Q: What does ML-HSE06 + spin-orbit coupling give for GaSb₀.₃₁₂₅As₀.₆₈₇₅/In₀.₃₇₅Al₀.₅₆₂₅Ga₀.₀₆₂₅As, strained to GaAs (001) (remark: this method failed a lab check)?
A: The barrier height for holes going from the first layer to the second layer is 0.6 eV.